These calculated values have been blurred a little, so none is exact.

Method: approximate r2SCAN; property: energy of segregation to the interface from within In₀.₅Ga₀.₅As; structure: Sc substituting for Al, Ga or In at the In₀.₅Al₀.₅As/In₀.₅Ga₀.₅As(001) interface (areal density 0.72 × 10¹⁴ cm⁻²); value: about -0.1 eV.
Estimated energy of segregation to the interface from within Si₀.₅Ge₀.₅ for an interstitial sodium impurity at the film-substrate interface of Si₀.₅Ge₀.₅ on Si(001) (areal density 0.84 × 10¹⁴ cm⁻²) (remark: the alloy is an ordered stand-in) (approximate r2SCAN): about 0.11 eV.
Note on S substituting for Ge or Si at the Ge/Si(110) heterointerface (areal density 1.59 × 10¹⁴ cm⁻²): dopant segregation energy (interface minus Si bulk) with approximate r2SCAN is -0.2 eV.
Modelling silver interstitial migration in zinc blende ZnS (F4̄3m, No. 216, +1 charge state) with approximate HSE06, one finds that the 3D migration energy barrier E_m is 0.03 eV.
For Pb in place of Ge or Si at the interface of Si0.5Ge0.5 on Si(111) (1.95×10¹⁴ per cm²) (remark: the alloy is an ordered stand-in), the approximate HSE06 energy of segregation to the interface from within Si₀.₅Ge₀.₅ is about -0.03 eV.
At the approximate HSE06 level, the metastable (−/2−) defect level below the bottom of the conduction band for a phosphorus–hydrogen defect pair (P_Si–Hᵢ) in zirconium silicate (ZrSiO₄) (I4₁/amd, No. 141) is about 1.0 eV.
The table lists the approximate HSE06 ΔE (main interface site → interfacial interstitial site) for an interstitial lithium impurity at the film-substrate interface of Si₀.₇₅Ge₀.₂₅ on Si(110) (areal density 1.19 × 10¹⁴ cm⁻²) (remark: the alloy is an ordered stand-in) as 0.00 eV.
System: a lithium–titanium defect pair (LiAl–TiAl) in aluminum nitride (AlN); functional: approximate HSE06; complex binding energy ((Li_Al–Ti_Al)²⁻ from Li_Al²⁻ + Ti_Al⁰, positive if bound): 0.37 eV.
Approximate HSE06+SOC CBO (GaAs₀.₁₈₇₅Sb₀.₈₁₂₅ − AlSb) for an AlSb/GaAs₀.₁₈₇₅Sb₀.₈₁₂₅ heterostructure grown on GaSb(001): -0.91 eV.
System: R-3m CuAlO2(01-12) on F-43m LiAlSi(110); functional: approximate r2SCAN+rVV10; work of separation W_sep: about 1.3 J/m2.
Entry for O on N's site next to P on Si's site in beta-Si3N4 (P63/m) (remark: some electrons of O_N–P_Si(-4) may be the host's own; O_N–P_Si(-4) may not be converged): approximate r2SCAN (2−/4−) defect level above the top of the valence band = about 4.80 eV.
Density functional theory with approximate r2SCAN+rVV10 puts the work of separation W_sep for Pmc21 AlGaN2(100) [wurtzite (11-20)] on Pna21 ZnGeN2(010) at about 4.73 J/m2.
If you need the E_mig along [1 0 0] for H migration by the interstitial mechanism in HfO2 (Pca21, polar orthorhombic, charge -1), approximate r2SCAN gives about 1.10 eV.
Property: metastable (0/−) defect level below the bottom of the conduction band; system: a carbon–lithium defect pair (C_O–Liᵢ) in beta-gallium(III) oxide (C2/m, No. 12); approximate HSE06 value: about 1.12 eV.
Result for Al on Y's site next to N on O's site in cubic Y2O3 (Ia-3), approximate HSE06 level, (0/−) defect level above the top of the valence band: 2.30 eV.
Entry for hexagonal Hf₅Al₃N(101̄0) on a hexagonal WC(101̄1) substrate: approximate r2SCAN+rVV10 work of separation W_sep = about 3.37 J/m2.
Density functional theory with approximate r2SCAN+rVV10 with HSE06 band edges puts the CBO (GeS − PtSe₂) for a GeS/PtSe₂ van der Waals heterostructure at 1.35 eV.
For carbon-vacancy-assisted migration of carbon-site boron in 4H-silicon carbide (P6₃mc, No. 186, +1 charge state), approximate r2SCAN gives the upper-bound migration barrier for 3D percolation as 5.84 eV.
